Values estimated by a neural network (not first-principles results).

## monolayer MoSi2N4 supported on Ni(111)
ML-r2SCAN+rVV10 results
work per unit area to rigidly separate the interface: 0.52 J/m2

## monolayer SnSe supported on Sn(101)
ML-r2SCAN+rVV10 results
work per unit area to rigidly separate the interface: 0.54 J/m2

## monolayer arsenene supported on Cu(111)
ML-r2SCAN+rVV10 results
work per unit area to rigidly separate the interface: 1.22 J/m2

## monolayer ZrSe2 on Ti(0001)
ML-r2SCAN+rVV10 results
work per unit area to rigidly separate the interface: 2.65 J/m2

## monolayer ZrSe2 supported on Ni(111)
ML-r2SCAN+rVV10 results
work per unit area to rigidly separate the interface: 1.33 J/m2

## monolayer α-In2Se3 (tetrahedral In down) supported on AuAl2(111)
ML-r2SCAN+rVV10 results
work per unit area to rigidly separate the interface: 0.49 J/m2

## monolayer MoTe2 on 1T-TaSe2
ML-r2SCAN+rVV10 results
work per unit area to rigidly separate the interface: 0.33 J/m2

## monolayer phosphorene supported on TiS2
ML-r2SCAN+rVV10 results
work per unit area to rigidly separate the interface: 0.31 J/m2